Surrogate-model predictions

When orthorhombic FeAl$_{3}$Si$_{2}$(001) on hexagonal NbAu$_{2}$(11-20) is calculated with ML-r²SCAN+rVV10, the work of separation is 3.35 J/m².

We ran ML-r²SCAN+rVV10 on cubic Pd(100) on cubic ErMg(111) and found that its work of separation is 4.41 J/m².